Estimates from a network trained on simulations for real and hypothetical materials (not first-principles results):

MnAu6Al2 [C2/m] by ML-r2SCAN meta-GGA → resistivity times mean free path 15 ×10⁻¹⁶ Ω m²
TiIr2Co [F-43m] by ML-r2SCAN meta-GGA → resistivity times mean free path 13 ×10⁻¹⁶ Ω m²
LaScTaIr2 [I-4m2] by ML-r2SCAN meta-GGA → resistivity times mean free path 17 ×10⁻¹⁶ Ω m²
Hf24MnAl3N12 [R-3m] by ML-r2SCAN meta-GGA → resistivity times mean free path 32 ×10⁻¹⁶ Ω m²
Ca4AgTe5 [P3m1, No. 156] by ML-r2SCAN+rVV10 → resistivity times mean free path 61 ×10⁻¹⁶ Ω m²
MgRhCuIn [Pmmm, No. 47] by ML-r2SCAN meta-GGA → resistivity times mean free path 10 ×10⁻¹⁶ Ω m²
Sc5RhPt4 [P4/mmm, No. 123] by ML-r2SCAN meta-GGA → resistivity times mean free path 9 ×10⁻¹⁶ Ω m²
Al2InS [R-3m, No. 166] by ML-r2SCAN meta-GGA → resistivity times mean free path 15 ×10⁻¹⁶ Ω m²